Estimates, from a fitted model

# ML-estimated Debye characteristic temperature [K]; ML-estimated highest phonon frequency [cm⁻¹]
Pb$_{0.4}$Sn$_{0.5}$Se$_{0.5}$Te$_{0.6}$, 160 130
SrGa$_{0.38}$Al$_{0.62}$Ge, 280 340
InGaBi2, 160 180
Zr5NiP3, 410 380
Pb$_2$Au$_5$B$_6$ [No. 162], 210 870
CuI$_2$ (copper(II) iodide), 130 180
Cr$_{0.637}$Ga$_{0.273}$S$_2$, 310 450
Sr3Zn4BAs3F8, 300 770
In$_{0.87}$Ag$_{0.046}$Pd$_{1.0406}$Cu$_{0.0434}$, 240 200
YSr$_6$Sn$_6$, 220 180
CaCr2As2, 270 280
Os$_2$GdP$_2$, 300 440
LiZn0.94Mg0.06P, 490 390
MoRbI$_3$, 110 230
AlRhNb, 350 360
V$_9$SnRu$_3$PtMn, 400 340